Neural-network predictions for known or invented materials (not simulated directly):

We ran ML-r2SCAN with HSE06 band edges on Sb on Al's site in GaAl3Sb4 (space group P-43m) (remark: further charges may be stable) and found that its transition level above valence band (+1/0) is 0.9 eV.